Approximate values from a learned model:

BaO in P6$_{3}$/mmc, hexagonal, nitrogen substitutional on oxygen (N$_{\mathrm{O}}$) by ML-hybrid DFT (HSE06) (remark: further charges may be stable) => donor level (1+/0) below E$_{c}$ 2.67 eV
KNa$_{2}$BS$_{3}$ in Pmmn, orthorhombic by ML-DFT (r2SCAN) => electron effective mass along [001] 2.38 m₀
Ca3Al2Cr3O12 in Ia-3d by ML-DFT (r2SCAN) => elastic modulus 208 GPa
SrTe(100)/Si(100) heterojunction by ML-r2SCAN+rVV10 with HSE06 band edges => conduction band offset E$_{c}$(SrTe) − E$_{c}$(Si) 0.13 eV
ScAl$_{2}$Ge$_{2}$ in P4/nmm, tetragonal by ML-DFT (r2SCAN) => bulk modulus divided by modulus of rigidity 3.24
Cu(001) on CaTiO3(001) (orthorhombic perovskite structure) by ML-r2SCAN+rVV10 (remark: this method failed a lab check) => adhesion work (no more than twice the surface energy of the metal) 1.06 J m⁻²
LaPt$_{3}$Ga$_{2}$ in P6/mmm, hexagonal by ML-DFT (r2SCAN) => atomization energy per atom 5.47 eV atom⁻¹
Sr$_{2}$PrAsS$_{2}$ in I4/mmm, tetragonal by ML-r2SCAN+rVV10 => D$_{calc}$ 4.49 g/cm³
BaLa$_{4}$Mg$_{8}$Zr$_{8}$In$_{3}$ in P$\bar{6}$m2, hexagonal by ML-DFT (r2SCAN) => R(633 nm) 60.9 %
ZnNiCoF$_{6}$ in P$\bar{3}$1c, trigonal by ML-r2SCAN+U+rVV10 shifted to the HSE06 gap => Δn at 589 nm 0.0252
Al$_{4}$O$_{5}$ in P$\bar{3}$, trigonal by ML-DFT (r2SCAN) => magnetization M 0.000 Bohr magnetons per atom
Er$_{4}$Sc$_{4}$Ni$_{3}$Pd in P$\bar{6}$2m, hexagonal by ML-DFT (r2SCAN) => reflectance at the dip 46.9 %